Values estimated by a neural network for known or invented materials (not calculations)

Formula, Space group, Case, Theory, ΔH_sol (elemental solute reference) [eV]
Zn, P63/mmc, dilute limit of Hf doping, ML-r2SCAN meta-GGA, -0.1
bcc Sr, -, dilute limit of Hf doping, ML-r2SCAN meta-GGA, 1.5